Values estimated by a neural network for possibly hypothetical materials (not simulated directly).

Q: What does ML-r2SCAN+rVV10 shifted to the HSE06 gap give for rhombohedral Rb3K3SrI8 (R-3m)?
A: The photon energy hν at the 1 per micron onset of direct absorption is 5.02 eV.

Task: estimate the ML-r2SCAN shifted to the HSE06 gap result for tetragonal RuS2 (P42/mbc).
Answer: photon energy hν at the 1 per micron onset of direct absorption 2.26 eV